A fitted model's guesses

Compound  Symmetry  System  Theory  Remark  Result
a-Se0.33Ge0.29Si0.21Te0.17  -  -  ML-r2SCAN+rVV10  a learned potential made the glass  dens. 4.31 g/cm³
Al3La4Li  Im-3m  -  ML-r²SCAN  -  estimated E_g 0.00 eV
ordered CdSe0.25S0.75  Pmn21  point defect As_S, growth conditions giving the lowest defect formation energy  ML-r2SCAN+rVV10 with HSE06 band edges  further charges may be stable  formation energy (E_F = E_g/2) 1.15 eV
Pt in Al at 750 K  -  -  ML-r²SCAN  -  ΔG_seg (bulk → GB) -0.56 eV